{"formula": "BaGaO5ScSr", "sg": "P21/m, #11", "xc": "ML-r²SCAN + spin-orbit coupling", "spin-orbit-induced spin splitting in the valence band [meV]": 0.00}